Estimates, from a fitted model

# ML-estimated polycrystalline bulk modulus [GPa]
KCoS2 40
PrPO3 100
SrFe0.09Ni0.91O3 (No. 221) 120
Ru4W2O 340
La2Mo3H8O16 (No. 14) 46
VCoBiO5 62
Ba0.03Zr0.97O2 170
TlSi0.05Bi0.95S2 30
SrHgBr4 24
Ni2Mo3C0.68N0.32 330
Dy2YSi4CN7 160
Ce2N3 140
CsSn2I5 12
B2In0.1Pb1.9S5 33
Ti6AlGeC4 170
erbium trihydride (ErH3) 90
Pr2Br5 26
YV2 90
Ba0.04Sr0.96CO3 61
KNdH2S2O9 45
O4SiTi 170
In4AsP3 65
CsFePd2F8 41
Pr2AlP3 80